Neural-network predictions for known or invented materials (not calculations):

We ran ML-r²SCAN+rVV10 on a Ru(0001)/W<sub>2</sub>B(101) (CuAl2 type) stack (remark: this method failed a lab check) and found that its W<sub>sep</sub> is 5.51 J/m². When a Pt<sub>3</sub>Sn(111)/TiSi(001) (FeB type) stack is calculated with ML-r²SCAN+rVV10 (remark: this method failed a lab check), the W<sub>sep</sub> is 3.45 J/m².